Approximate values from a learned model for known or invented materials.

Compound; Symmetry; System; Functional; Remark; Result
Al11Ga11N2O30; Pmmn; Si_N center, under the most favorable growth conditions for the defect; ML-r2SCAN with HSE06 band edges; further charges may be stable; formation energy with the Fermi level at midgap 4.60 eV
NiAl(110)/BiOCl(001) (matlockite structure) interface; -; -; ML-r2SCAN+rVV10 with HSE06 band edges; -; n-type Schottky barrier height 0.31 eV
As2PSe12V3; C2/c; -; ML-r2SCAN+rVV10; -; mh* 3.6 m_0
F9H3InMnNi; Cmc21; -; ML-r2SCAN+U; -; electron effective mass 1.20 m_0